Learned estimates of DFT results.

We ran ML-r²SCAN on glassy In0.93Zn0.04Ge0.03O1.5 (remark: a learned potential made the glass) and found that its static dielectric constant is 15.8.